Surrogate-model predictions

o-HfO2 in Pca21, Hf_O substitution paired with a Te_O substitution by ML-estimated HSE06 (remark: shallow levels aren't counted) → transition level for -2/-3 relative to the VBM 5.73 eV
4H-SiC in P63mc, Cl on Si's site next to interstitial Mn by ML-estimated HSE06 → binding energy (positive if they attract) (Cl_Si(+2) + Mn_i(+2) → Cl_Si–Mn_i(+4)) -0.83 eV
alpha-Al2O3 in R-3c, Te on O's site next to interstitial Ni by ML-predicted HSE06 → binding energy (positive if they attract) (Te_O(+3) + Ni_i(+3) → Te_O–Ni_i(+6)) -1.96 eV
tetragonal ZrO2, Au(i) [+3] by ML-predicted r2SCAN → activation energy for migration 2.27 eV
wurtzite GaN, Mn interstitial immediately neighbouring the Mn_Ga substitutional defect by ML-predicted HSE06 → equilibrium binding energy at the conduction band's bottom 0.98 eV
silicon, Mn on Si's site next to interstitial N by ML-HSE06 → binding energy for Mn_Si(0) + N_i(0) → Mn_Si–N_i(0) 1.48 eV
wurtzite AlN, C interstitial paired with interstitial H by ML-estimated HSE06 → binding energy associated with C_i(-2) + H_i(-1) → C_i–H_i(-3) -0.32 eV